Estimated by a model fitted to DFT

AuCu3-type TmIn3(110)/orthorhombic Ca3SiO(100) by ML-r2SCAN+rVV10 (remark: this method failed a lab check: work of separation) -> work per unit area to separate the interface into two free surfaces 1.59 J/m²
hcp Er(10-10)/orthorhombic Ba2ZnBi2(010) by ML-r2SCAN+rVV10 (remark: this method failed a lab check: work of separation) -> work per unit area to separate the interface into two free surfaces 1.19 J/m²
cubic LaRu2(100)/monoclinic NbSb2(20-1) by ML-r2SCAN+rVV10 -> work per unit area to separate the interface into two free surfaces 2.56 J/m²
rhombohedral Ni3C(10-14)/cubic CdTe(110) by ML-r2SCAN+rVV10 (remark: this method failed a lab check: work of separation) -> work per unit area to separate the interface into two free surfaces 2.23 J/m²
orthorhombic CoB(210)/hexagonal Zr(0001) by ML-r2SCAN+rVV10 -> work per unit area to separate the interface into two free surfaces 4.59 J/m²
tetragonal CuMnAs(100)/cubic LaH2(110) by ML-r2SCAN+rVV10 -> work per unit area to separate the interface into two free surfaces 1.45 J/m²
Cmcm TaB(001) on P63/mmc BN(0001) by ML-r2SCAN+rVV10 (remark: this method failed a lab check: work of separation) -> work per unit area to separate the interface into two free surfaces 0.76 J/m²
cubic YH2(111)/hexagonal NiSb(10-10) by ML-r2SCAN+rVV10 -> work per unit area to separate the interface into two free surfaces 1.34 J/m²
ReB2(11−20)–Pb(111) interface by ML-r2SCAN+rVV10 (remark: this method has passed no lab check, and failed one on pairs that react) -> reversible work per unit area to separate the interface into two free surfaces 2.14 J/m²
tetragonal Hf3Te2(001)/rock-salt KF(100) by ML-r2SCAN+rVV10 (remark: this method failed a lab check: work of separation) -> work per unit area to separate the interface into two free surfaces 0.22 J/m²
δ-Ni2Si(001)/orthorhombic Zn2SnO4(100) [spinel (110)] by ML-r2SCAN+rVV10 (remark: this method failed a lab check: work of separation) -> work per unit area to separate the interface into two free surfaces 2.11 J/m²
tetragonal Y2BiO2(001)/hexagonal NbN(10-10) by ML-r2SCAN+rVV10 -> work per unit area to separate the interface into two free surfaces 2.87 J/m²